{"compound": "CuAu(101) bonded to Li2O(110) (antifluorite structure)", "method": "ML-r2SCAN+rVV10 with HSE06 band edges", "Schottky barrier Φn [eV]": 3.96}
{"compound": "Ba(110) bonded to TeO2(100) (paratellurite structure)", "method": "ML-r2SCAN+rVV10 with HSE06 band edges", "Schottky barrier Φn [eV]": 1.40}